Estimates, from a fitted model

Table. ML-estimated elastic stiffness constant C33 [GPa].
nickel(II) hydride: 221
Sr3ScRhO6: 277
SiPd3: 243
SnVF: 138
C6Se: 29.2
lithium hexaboride: 304
ZnHF: 72
In3RhO6: 264
Sc3O0.0516N1.2384: 181
Be0.9As0.1: 243
Cd5SiZr2: 154
Cl5ErFe: 41.8
BrCo2InO3: 121
Ni0.8Co0.2O: 355
Mg0.25Cu0.75F2: 135
TiN1.576B0.394: 478
As0.5CoLaOP0.5: 142